Rough figures, taken from calculations and perturbed at random

[approximate HSE06] β-Ga2O3, nearest-neighbour pair of interstitial Li and a single N atom replacing O: pair binding energy at total charge +1 = 0.42 eV
[approximate HSE06] rutile SnO2, Hf interstitial, q = +4: diffusion barrier (along [0 0 1]) = 1.44 eV
[approximate HSE06] wurtzite GaN in P63mc, 1NN complex of Cd substituting for Ga with Ca on the Ga sublattice: 0/-1 thermodynamic level (from VBM) = 0.12 eV
[approximate HSE06] monoclinic ZrO2 in P21/c, Ti replacing a Zr atom paired with an extra, interstitial O atom (remark: the host may rearrange around Ti_Zr–O_i(-3)): location of ε(-2/-3) above the valence band edge = 4.03 eV